Surrogate-model predictions

formula	theory	work of separation per unit area [J/m²]
F4̄3m GaN (110)/R3̄m CdCN₂ (011̄2) stack	ML-predicted r2SCAN+rVV10	0.89